According to ML-r²SCAN+rVV10 with HSE06 band edges, monolayer MoSSe (Se side down) on Cd(0001) (remark: this method failed a lab check) has an n-type Schottky barrier height of 0.5 eV. At the ML-r²SCAN+rVV10 with HSE06 band edges level, ML InSe supported on Mo (111) (remark: this method failed a lab check) shows an n-type Schottky barrier height of 1.0 eV. According to ML-r²SCAN+rVV10 with HSE06 band edges, ML SnS<sub>2</sub> supported on Rh (100) (remark: this method failed a lab check) has an n-type Schottky barrier height of 0.7 eV. At the ML-r²SCAN+rVV10 with HSE06 band edges level, ML arsenene supported on Pt (111) (remark: this method failed a lab check) shows an n-type Schottky barrier height of 0.9 eV.